Surrogate-model predictions

At the surrogate HSE06 level, Mg in place of one Al atom next to an Y atom occupying an Al site in θ-Al2O3 shows an energy released by the reaction Mg_Al(-1) + Y_Al(0) → Mg_Al–Y_Al(-1) of 0.05 eV.
At the ML-estimated HSE06 level, substitutional Ge on the Zn site adjacent to the Ga vacancy in InGaZnO4 [P2/m] (an ordered alloy) shows a pair binding energy at total charge 0 of 1.79 eV.
According to ML-estimated HSE06, a nearest-neighbor pair of Sc replacing a Si atom and Mn replacing a Si atom in 4H-SiC [P63mc] has a binding energy (positive if they attract) (Fermi level at mid-gap) of 0.1 eV.
According to surrogate HSE06, the +3 state of Lu interstitial in La2O3 [P-3m1] (hexagonal) has a diffusion barrier of 1.51 eV.
According to ML-predicted HSE06, substitutional Fe on the Al site in the first coordination shell of Fe occupying one Al site in wurtzite AlN [P63mc] has a binding energy in the neutral charge state of 0.2 eV.
According to estimated HSE06, N replacing an O atom paired with interstitial Cr in polar orthorhombic HfO2 (remark: shallow levels aren't counted) has a ε(-3/-4) above the valence band maximum of 6.06 eV.
According to surrogate HSE06, the Zn_Ge-Ni_i complex in diamond-cubic Ge [Fd-3m] has a binding energy (positive if they attract) (Fermi level at mid-gap) of 0.32 eV.
According to surrogate HSE06, a single Ga interstitial with P on the Ga sublattice as its nearest neighbour in wurtzite GaN [P63mc] has a binding energy when E_F lies at the conduction band's bottom of 2.42 eV.
According to ML-estimated HSE06, the 1NN complex of the Nb_Zr substitutional defect with substitutional La on the Si site in zircon, ZrSiO4 (remark: shallow levels aren't counted) has a 0/-1 thermodynamic level (from VBM) of 4.23 eV.
According to surrogate HSE06, the Ag_Hf-H_i complex in HfZrO4 [Pc] (an ordered alloy) (remark: shallow levels aren't counted) has a 0/-1 level, VBM-referenced of 1.37 eV.
At the ML-predicted HSE06 level, substitutional silver on the silicon sublattice paired with a Cr_i interstitial in diamond cubic Si [Fd-3m] (remark: shallow levels aren't counted) shows a transition level above valence band (+1/0) of 0.41 eV.
According to surrogate HSE06, Sr occupying one Mg site directly beside the Ag_Mg substitutional defect in rock-salt MgO (remark: shallow levels aren't counted) has a ε(0/-1) − E_V of 2.32 eV.
At the ML-estimated HSE06 level, the V_P-F_i complex in zinc-blende InP shows a neutral complex dissociation energy of 2.34 eV.
At the ML-HSE06 level, Zr on W's site next to a vacancy of Se in bulk 2H-WSe2 (remark: shallow levels aren't counted) shows a (-1/-2) level measured from the valence band maximum of 0.67 eV.
At the surrogate HSE06 level, the Sc_Si-Zn_Si complex in α-quartz SiO2 (remark: shallow levels aren't counted) shows a ε(+1/0) measured down from the conduction band edge of 7.38 eV.
At the estimated HSE06 level, Si at an O site beside Cu on the Zr site in monoclinic ZrO2 shows a complex binding energy, Cu_Zr(-3) + Si_O(-2) → Cu_Zr–Si_O(-5) of 0.02 eV.
According to ML-r2SCAN, Ba_int [+2] in Sc2O3 (bixbyite) has a migration barrier of 2.19 eV.
At the estimated HSE06 level, Cl replacing a N atom next to O on the N site in h-BN shows a binding energy of the complex formed via Cl_N(+2) + O_N(+1) → Cl_N–O_N(+3) of -1.92 eV.
According to ML-predicted HSE06, Bi substituting for C and substitutional O on the C site on neighbouring sites in diamond has a E_B (neutral) of 5.08 eV.
At the ML-predicted HSE06 level, the Be_W substitutional defect directly beside Nb occupying one W site in bulk 2H-WS2 shows a binding energy at E_F = the conduction band's bottom of -1.51 eV.
According to surrogate HSE06, Cd on B's site next to interstitial N in zinc-blende BAs (remark: shallow levels aren't counted) has a ε(0/-1) referenced to the valence band edge of 1.04 eV.
According to estimated HSE06, a single Cl atom replacing O directly beside the Y-on-Sr substitution in tetragonal SrTiO3 has an energy released by the reaction Cl_O(+1) + Y_Sr(+1) → Cl_O–Y_Sr(+2) of -0.13 eV.
According to ML-estimated HSE06, Li substituting for Si and interstitial H on neighbouring sites in beta-Si3N4 [P63/m] (remark: shallow levels aren't counted) has an energy of the +1/0 transition above the valence band top of 0.24 eV.
According to surrogate r2SCAN, H_i carrying total charge -1 in zinc-blende ZnTe has a rate-limiting migration barrier of 0.93 eV.